Estimated by a model fitted to DFT

| Formula | Space group | Case | Method | Result |
|---|---|---|---|---|
| β-gallium oxide | C2/m, #12 | F at an interstitial site adjacent to Li at an interstitial site | estimated HSE06 hybrid DFT | binding energy (energy released on pairing) for neutral pair from neutral constituents 3.7 eV |
| MgO (magnesium oxide) | Fm-3m, #225 | Li at the Mg position adjacent to Be at an interstitial site | surrogate HSE06 hybrid DFT | binding energy (energy released on pairing) for Fermi energy at the conduction band edge 0.34 eV |
| monoclinic hafnium oxide | - | Cu at an interstitial site adjacent to H at an interstitial site | ML-estimated HSE06 hybrid DFT | binding energy (energy released on pairing) for Fermi energy at mid-gap 0.02 eV |
| HfZrO4 (HZO) | Pc, #7 | Hf-on-O antisite defect adjacent to Y at the Zr position, an ordered alloy | ML-HSE06 hybrid DFT | binding energy (energy released on pairing) for neutral pair from neutral constituents 3.7 eV |
| α-quartz silica | - | S at the O position adjacent to Cr at an interstitial site | surrogate HSE06 hybrid DFT | binding energy (energy released on pairing) for S_O^{×} + Cr_i′ → (S_O–Cr_i)′ 0.66 eV |
| diamond-cubic germanium | - | substitutional In adjacent to substitutional Zn | estimated HSE06 hybrid DFT | binding energy (energy released on pairing) for In_Ge′ + Zn_Ge′′ → (In_Ge–Zn_Ge)′′′ -0.88 eV |
| sphalerite-type cadmium telluride | - | As at the Te position adjacent to I at the Te position | ML-HSE06 hybrid DFT | binding energy (energy released on pairing) for As_Te′ + I_Te^{•} → (As_Te–I_Te)^{×} 0.37 eV |
| zinc blende SiGe | F-43m, #216 | Al at the Ge position adjacent to Ga at the Si position, an ordered alloy | ML-estimated HSE06 hybrid DFT | binding energy (energy released on pairing) for Fermi energy at the valence band edge -0.06 eV |
| diamond cubic silicon | Fd-3m, #227 | Li at an interstitial site adjacent to N at an interstitial site | ML-HSE06 hybrid DFT | binding energy (energy released on pairing) for neutral pair from neutral constituents 1.66 eV |
| zinc blende gallium arsenide | - | N at the As position adjacent to vanadium at an interstitial site | ML-predicted HSE06 hybrid DFT | binding energy (energy released on pairing) for N_As^{×} + vanadium_i^{×} → (N_As–vanadium_i)^{×} 0.5 eV |
| 4H-silicon carbide | P63mc, #186 | Ga at the Si position adjacent to Sb at the C position | surrogate HSE06 hybrid DFT | binding energy (energy released on pairing) for Ga_Si′ + Sb_C^{•} → (Ga_Si–Sb_C)^{×} 0.56 eV |
| zinc blende gallium phosphide | F-43m, #216 | B at the Ga position adjacent to Cl at the P position | ML-HSE06 hybrid DFT | binding energy (energy released on pairing) for B_Ga^{×} + Cl_P^{••} → (B_Ga–Cl_P)^{••} 0.32 eV |
| wurtzite aluminum nitride | - | Zn at the Al position adjacent to Li at an interstitial site | estimated HSE06 hybrid DFT | binding energy (energy released on pairing) for Fermi energy at the valence band edge 0.17 eV |
| rhombohedral LaAlO3 | R-3c | Be on La's site next to Mo on La's site | estimated HSE06 hybrid DFT | binding energy (energy released on pairing) for Be_La′ + Mo_La^{•••} → (Be_La–Mo_La)^{••} 1 eV |
| A-lanthanum oxide | - | Ge at the La position adjacent to Fe at an interstitial site | surrogate HSE06 hybrid DFT | binding energy (energy released on pairing) for Ge_La^{•} + Fe_i^{••••} → (Ge_La–Fe_i)^{•••••} 0.5 eV |
| wurtzite gallium nitride | P63mc, #186 | Se at the N position adjacent to H at an interstitial site | estimated HSE06 hybrid DFT | binding energy (energy released on pairing) for Se_N^{•} + H_i′ → (Se_N–H_i)^{×} 0.85 eV |